Properties predicted by machine learning for known or invented materials.

glassy Zr₀.₅₉Pt₀.₂₂Ti₀.₁N₀.₀₉
functional: ML-r2SCAN
remark: a learned potential made the glass
mass density: 8.9 g/cm³

Bi3O4F (Cm)
functional: ML-r2SCAN
formation energy: -1.5 eV per atom

AuBe₂BS₄ (I4̄2m, no. 121), temperature: 300
functional: ML-r2SCAN
Tr(κL)/3 of the isotopically pure material at 300 K (BTE, r2SCAN functional): 6 W/(m K)

junction between In₀.₇₅Al₀.₁₈₇₅Ga₀.₀₆₂₅As₀.₇₅Sb₀.₂₅ and Hg₀.₁₈₇₅Zn₀.₅₆₂₅Mg₀.₂₅Se (substrate: InAs₀.₅₆₂₅P₀.₄₃₇₅(001))
functional: ML-HSE06 + SOC
remark: this method failed a lab check
conduction band lineup (second layer measured from the first layer): 0.2 eV

Sn₆Te₃S₆O₃₂ (P1, no. 1), (1̄11) surface plane
functional: ML-r2SCAN+U
valence band maximum below the vacuum level: 7.2 eV

AcCr(AsO4)2 (P-3)
functional: ML-r2SCAN+U
mh*: 8 m0

Na₃Ca₂USe₆ (C2/m, no. 12), temperature: 300
functional: ML-r2SCAN+rVV10
Tr(κL)/3 of the isotopically pure material at 300 K (BTE, r2SCAN functional): 2.5 W/(m K)

NiF2 (C2/c), (111) surface, from the bulk band edges
functional: ML-r2SCAN
valence band maximum below the vacuum level: 7.9 eV